Estimates for ideal, clean interfaces

formula & functional & remark & work of separation [J m-2] \\
\hline
film of orthorhombic Sb$_2$S$_3$ (100) on rhombohedral BiAlO$_3$ (11$\bar{2}$0) & surrogate r2SCAN+rVV10 & - & 0.6 \\
Pnma Ca3AsN(110) on Imma Ca3GeO(110) & surrogate r2SCAN+rVV10 & - & 2.4 \\
film of B2 TmTl (100) on rhombohedral Al$_2$O$_3$ (11$\bar{2}$3) & surrogate r2SCAN+rVV10 & this method failed a lab check: work of separation & 2.6 \\
film of cubic Laves phase NdMg$_2$ (111) on cubic InP (110) & surrogate r2SCAN+rVV10 & this method failed a lab check: work of separation & 2 \\
film of cubic LaTe (100) on hexagonal NiSb (0001) & surrogate r2SCAN+rVV10 & - & 2.1 \\
Al (001)/Sr-terminated SrVO$_3$ (001) & surrogate r2SCAN+rVV10 & this method has passed no lab check, and failed one on pairs that react & 0.8 \\
film of trigonal CaMg$_2$Sb$_2$ (0001) on tetragonal CuAlSe$_2$ (110) & surrogate r2SCAN+rVV10 & - & 0.7 \\
Ta (110)/Si-terminated Ti$_3$SiC$_2$ (0001) & surrogate r2SCAN+rVV10 & this method has passed no lab check, and failed one on pairs that react & 5 \\
Fm-3m Rb2SnCl6(111) on P-3m1 CaI2(0001) & surrogate r2SCAN+rVV10 & - & 0.2 \\
film of hexagonal NbN (10$\bar{1}$0) on full-Heusler Co$_2$FeAl (100) & surrogate r2SCAN+rVV10 & - & 4 \\
film of CrSi2-type TaGe$_2$ (0001) on orthorhombic CrB (010) & surrogate r2SCAN+rVV10 & - & 4.5 \\
film of trigonal Ta$_2$C (0001) on orthorhombic PtSi (101) & surrogate r2SCAN+rVV10 & - & 4.4 \\
film of cubic SrHg (111) on TiSi$_2$ (010) [Fddd] & surrogate r2SCAN+rVV10 & - & 1.6 \\
film of hexagonal YB$_2$ (10$\bar{1}$1) on monoclinic In$_2$Ge$_2$O$_7$ (110) & surrogate r2SCAN+rVV10 & this method failed a lab check: work of separation & 2.7 \\
film of hexagonal Zn (0001) on face-centered cubic Rh (111) & surrogate r2SCAN+rVV10 & - & 4.1 \\
film of face-centered cubic Pt (100) on orthorhombic Nb$_3$B$_4$ (101) & surrogate r2SCAN+rVV10 & - & 5.8 \\